Zn2Cu7Ir7 in P4_2/m, no. 84 by ML-PBEsol with spin–orbit coupling -> phonon-limited resistivity at 300 K 35 μΩ cm
Ba3MgAu4 in C2/m by ML-r2SCAN meta-GGA -> phonon-limited resistivity at 300 K 49 μΩ cm